{"formula": "orthorhombic V12MoAu3", "sg": "Pmm2", "xc": "ML-DFT (r2SCAN)", "estimated band-gap energy [eV]": 0.00}
{"formula": "tetragonal SrLaGa4In2", "sg": "P4mm", "xc": "ML-DFT (r2SCAN)", "estimated band-gap energy [eV]": 0.00}
{"formula": "monoclinic Na3AgZrNb2TeO12", "sg": "C2", "xc": "ML-DFT (r2SCAN)", "estimated band-gap energy [eV]": 2.34}
{"formula": "TaCrCo", "sg": "Imma", "xc": "ML-DFT (r2SCAN)", "estimated band-gap energy [eV]": 0.00}
{"formula": "Na3Y3PaS8", "sg": "R-3m", "xc": "ML-DFT (r2SCAN)", "estimated band-gap energy [eV]": 0.48}
{"formula": "orthorhombic Pd4Hg5As", "sg": "Cmmm", "xc": "ML-DFT (r2SCAN)", "estimated band-gap energy [eV]": 0.00}
{"formula": "orthorhombic PaTaMg3", "sg": "Pbcm", "xc": "ML-DFT (r2SCAN)", "estimated band-gap energy [eV]": 0.00}
{"formula": "triclinic Cs2AuIn3Te6", "sg": "P-1", "xc": "ML-r²SCAN+rVV10", "estimated band-gap energy [eV]": 1.48}